# Neural-network predictions for materials that may not exist

| Crystal | Method | Remark | Result |
|---|---|---|---|
| La0.46Si0.45Sc0.09O1.364N0.241 glass | ML-hybrid DFT (HSE06) | a learned potential made the glass | predicted Eg including tail states 4.6 eV |
| Ge28Se48Te24 glass | ML-r²SCAN+D3 | a learned potential made the glass | predicted band gap (tail states excluded) 1.4 eV |